triclinic Ag1 In1 S3 Zn1 (P-1, triclinic), neutral silver vacancy, Ag-rich / ML-DFT-r2SCAN / defect formation energy 0.99 eV
orthorhombic Ba2 Fe2 Te5 (Pnma, orthorhombic), neutral barium vacancy, Ba-rich / ML-r²SCAN+U / defect formation energy 5.15 eV
tetragonal Al5 Co4 Mn1 (P4/m, tetragonal), neutral aluminum vacancy, Al-rich / ML-DFT-r2SCAN / defect formation energy 2.56 eV
orthorhombic Fe1 N1 Ti3 (Cmcm, orthorhombic), neutral titanium vacancy, Ti-rich / ML-DFT-r2SCAN / defect formation energy 3.44 eV
cubic Hf13 N16 W3 (Pm-3m, cubic), neutral nitrogen vacancy, N-rich / ML-DFT-r2SCAN / defect formation energy -0.26 eV
olivine-type Mg2SiSe4, neutral selenium vacancy, Se-rich / ML-r²SCAN+rVV10 / defect formation energy 2.69 eV
tetragonal MoO2 (molybdenum dioxide) (P42/mnm, tetragonal), neutral molybdenum vacancy, Mo-rich / ML-r²SCAN+U / defect formation energy 4.59 eV
orthorhombic Be1 K2 S2 (Ibam, orthorhombic), neutral sulfur vacancy, S-rich / ML-DFT-HSE06 / defect formation energy 4.81 eV
monoclinic B4 Fe4 Sc1 (P21/m, monoclinic), neutral scandium vacancy, Sc-rich / ML-DFT-r2SCAN / defect formation energy 4.18 eV
orthorhombic HfGeO4 (hafnium germanate) (Cmmm, orthorhombic), neutral hafnium vacancy, Hf-rich / ML-DFT-r2SCAN / defect formation energy 16.25 eV
orthorhombic Al1 Pt2 Ti1 (Pmmn, orthorhombic), neutral aluminum vacancy, Al-rich / ML-DFT-r2SCAN / defect formation energy 2.42 eV
monoclinic H1 K3 S2 (P21/c, monoclinic), neutral sulfur vacancy, S-rich / ML-r²SCAN+rVV10 / defect formation energy 2.06 eV